Compound; Theory; Remark; Conduction band offset of GaSb with respect to CdSe [eV]
interface of CdSe with GaSb, pseudomorphic on ZnTe(110); ML-HSE06+SOC; this method failed a lab check; 0.73